Estimates, from a fitted model

ML-estimated forbidden gap [eV]
I3 K1 Li2, 5.78
Ba1 Ca1 O2, 5.04
N7 Nb3 Sr3, 1.55
hexagonal Gd₀.₉₅Tb₀.₀₅I₂ (No. 194), 1.59
Hg(Ga15Te23)2, 1.11
orthorhombic Nb1 Rb3 Te4 (No. 62), 1.84
RbSm0.8Gd0.2S2, 3.51
KScSe₁.₉Si₀.₁O₆, 5.26